At the ML-r2SCAN level, Zr2CrSb (space group P4/nmm) shows a shear modulus of 40.8 GPa.
According to ML-r2SCAN, BeNi3O4 (space group P-1, No. 2) has a shear modulus of 105 GPa.
At the ML-r2SCAN level, Zr7CrCoBi2 (space group P-62m, No. 189) shows a shear modulus of 55 GPa.
According to ML-r2SCAN, Li2CaMgAl2N4 (space group R3m, No. 160) has a shear modulus of 103 GPa.
According to ML-r2SCAN, PdBe2 (space group Fddd, No. 70) has a shear modulus of 75 GPa.
At the ML-r2SCAN level, Hf6Zn8Ga8Os7 (space group P63/mmc, No. 194) shows a shear modulus of 77 GPa.
At the ML-r²SCAN+D4 level, KBaNb3O2F12 (space group F-43m, No. 216) shows a shear modulus of 22.6 GPa.
At the ML-r2SCAN level, Y5Ga2B8 (space group P4/mbm, No. 127) shows a shear modulus of 93 GPa.